Estimates from a network trained on simulations:

AgZnGaS3 in C2221, (110) surface by ML-r²SCAN => ionization energy 6.2 eV
monoclinic AgZnF₄(100) surface in C2/m, No. 12 by ML-r²SCAN => ionization energy 8.0 eV
tetragonal copper dinitrate(101) surface in I4₁/a, No. 88 by ML-r²SCAN+U => ionization energy 7.9 eV
tetragonal AgAlSn₂As₄(100) surface in I4̄, No. 82 by ML-r²SCAN+rVV10 => ionization energy 5.0 eV
NaLiCaTe2 in Pnma, (101) surface by ML-r²SCAN+rVV10 => ionization energy 4.5 eV
rhombohedral Y₆UO₁₂(0001) surface in R3̄, No. 148 by ML-r²SCAN => ionization energy 6.1 eV
rhombohedral As₃O₃N(101̄0) surface in R32, No. 155 by ML-r²SCAN => ionization energy 5.8 eV
BaSnI2F2 in Imm2, (100) surface by ML-r²SCAN => ionization energy 5.9 eV
orthorhombic NaCu₂NbS₄(100) surface in Ama2, No. 40 by ML-r²SCAN => ionization energy 4.7 eV
tetragonal AgZn₂AlS₄(102) surface in I4̄2m, No. 121 by ML-r²SCAN+rVV10 => ionization energy 6.1 eV
Bi2NiS6 in P42/mnm, (110) surface by ML-r²SCAN+U => ionization energy 5.4 eV
orthorhombic Bi₂Al₄O₉(201) surface in Pbam, No. 55 by ML-r²SCAN => ionization energy 5.8 eV